compound, symmetry, method, RMS Fermi velocity [×10⁵ m/s]
SmHg3, Cmcm, ML-r2SCAN meta-GGA, 6.74